| compound | symmetry | method | result |
|---|---|---|---|
| Zn5TiCu4 | P4/mmm | ML-DFT-r2SCAN | shear modulus 47.5 GPa |
| K6P4O10·4H2O | P-1 | ML-DFT-r2SCAN | static dielectric constant 6.21 |
| C16H15N3O(001) surface | P-1 | ML-r2SCAN+rVV10 | ionization potential 5.12 eV |
| Dy2Zr5Sc3N5 | F-43m | ML-DFT-r2SCAN | resistivity at 300 K 93 μΩ cm |